{"compound": "LiCd4Ag3F12", "space_group": "P1", "method": "ML-r2SCAN", "electron polaron binding [meV]": 136}
{"compound": "Ca2Mg2Bi3", "space_group": "C2/m", "method": "ML-r²SCAN+rVV10 shifted to the HSE06 gap", "onset of direct absorption at 10 per μm [eV]": 1.6}
{"compound": "As1 Br3 O1", "space_group": "P-1", "method": "ML-HSE06", "predicted least direct gap [eV]": 3.2}
{"compound": "Ce2 Pa1 Rb3 Te6", "space_group": "C2/m", "method": "ML-r²SCAN+rVV10", "spin polarisation at Fermi level [%]": 99}